Estimated by a model fitted to DFT

Cr3Si (100) (Pm-3n)/Pd4S (001) (P-421c) interface; surrogate r2SCAN+rVV10; work of separation: 4.29 J/m^2
Fm-3m CoSi2(111) on Cmcm TaB(010); surrogate r2SCAN+rVV10; work of separation: 4.65 J/m^2
Hf (0001)/CdF2 (110) interface; surrogate r2SCAN+rVV10 (remark: this method failed a lab check: a work of adhesion's change between two substrates); work of separation: 3.13 J/m^2
R-3c Fe2O3(0001) on F-43m AlSb(111)A; surrogate r2SCAN+rVV10; work of separation: 2.03 J/m^2
VB2 (10-11) (P6/mmm)/PrScO3 (001) (Pnma) interface; surrogate r2SCAN+rVV10 (remark: this method failed a lab check: work of separation); work of separation: 1.7 J/m^2
Ti (10-10) (P63/mmc)/Nb3Si2 (100) (P4/mbm) interface; surrogate r2SCAN+rVV10; work of separation: 4.7 J/m^2
LiTl (110) (Pm-3m)/WN (10-10) (P-6m2) interface; surrogate r2SCAN+rVV10; work of separation: 1.32 J/m^2
ScB12 (111) (Fm-3m)/TiGe2 (010) (Fddd) interface; surrogate r2SCAN+rVV10; work of separation: 3.35 J/m^2
BaNiF6 (10-10) (R-3m)/HfZrO4 (001) (P21) [ferroelectric hafnia (100)] interface; surrogate r2SCAN+rVV10; work of separation: 1.24 J/m^2
Pd7Se4 (010) (P21212)/CaSb2O6 (10-11) (P-31m) interface; surrogate r2SCAN+rVV10 (remark: this method failed a lab check: work of separation); work of separation: 0.95 J/m^2
Ag (111) (Fm-3m)/PtGeSe (010) (Pca21) interface; surrogate r2SCAN+rVV10 (remark: this method failed a lab check: work of separation); work of separation: 1.28 J/m^2
I-4 Zr3Te(100) on R-3m NaTmS2(10-14); surrogate r2SCAN+rVV10 (remark: this method failed a lab check: work of separation); work of separation: 1.38 J/m^2
TaNi3 (100) (Pmmn)/Pd5B2 (100) (C2/c) interface; surrogate r2SCAN+rVV10; work of separation: 3.68 J/m^2
CuScS2 (11-20) (P3m1)/HfSiO4 (100) (I41/amd) interface; surrogate r2SCAN+rVV10; work of separation: 0.81 J/m^2
Cmcm CrB(010) on I-42d CuInSe2(101); surrogate r2SCAN+rVV10 (remark: this method failed a lab check: work of separation); work of separation: 2.34 J/m^2
Tm (0001) (P63/mmc)/Cu3Al (021) (Pmmn) interface; surrogate r2SCAN+rVV10; work of separation: 3.2 J/m^2
Cd (0001)/Sr-terminated SrVO3 (001) interface; surrogate r2SCAN+rVV10 (remark: this method has passed no lab check, and failed one on pairs that react); work of separation: 0.69 J/m^2
Nb (110)/ZrSi (111) interface; surrogate r2SCAN+rVV10 (remark: this method has passed no lab check, and failed one on pairs that react); work of separation: 3.81 J/m^2
RuO2 (110) (P42/mnm)/TiO (20-1) (C2/m) interface; surrogate r2SCAN+rVV10; work of separation: 3.87 J/m^2
Ni (111) (Fm-3m)/LaZn5 (10-10) (P6/mmm) interface; surrogate r2SCAN+rVV10; work of separation: 3.23 J/m^2
I4/m Ba2CaWO6(101) on P63/mmc BN(0001); surrogate r2SCAN+rVV10; work of separation: 0.39 J/m^2
Ta (110)/V-terminated V3Si (111) interface; surrogate r2SCAN+rVV10 (remark: this method has passed no lab check, and failed one on pairs that react); work of separation: 4.62 J/m^2
Cu3Al (100) (Pmmn)/Cs (111) (Im-3m) interface; surrogate r2SCAN+rVV10; work of separation: 0.83 J/m^2
Zr3Te (100) (I-4)/Co2FeGa (100) (Fm-3m) interface; surrogate r2SCAN+rVV10; work of separation: 3.47 J/m^2
Pm-3m YAg(110) on F-43m NiMnSb(110); surrogate r2SCAN+rVV10; work of separation: 2.36 J/m^2
NdHg (111) (Pm-3m)/TbNiSb (100) (F-43m) interface; surrogate r2SCAN+rVV10 (remark: this method failed a lab check: work of separation); work of separation: 2.27 J/m^2
ZrH2 (101) (I4/mmm)/NdMg2 (110) (Fd-3m) interface; surrogate r2SCAN+rVV10; work of separation: 1.71 J/m^2
ErAs (100) (Fm-3m)/MoN (10-10) (P63mc) interface; surrogate r2SCAN+rVV10; work of separation: 2.1 J/m^2
BaMg2Bi2 (10-11) (P-3m1)/Tm2O2S (01-11) (P-3m1) interface; surrogate r2SCAN+rVV10; work of separation: 0.73 J/m^2
Ta (110)/LiTaO3 (11−20) interface; surrogate r2SCAN+rVV10 (remark: this method failed a lab check: a work of adhesion's change between two substrates); work of separation: 2.62 J/m^2
Cs2PtCl6 (110) (Fm-3m)/ScTaO4 (110) (P2/c) interface; surrogate r2SCAN+rVV10; work of separation: 0.34 J/m^2
CuPd (110)/Sc-terminated ScB2 (0001) interface; surrogate r2SCAN+rVV10 (remark: this method has passed no lab check, and failed one on pairs that react); work of separation: 4.11 J/m^2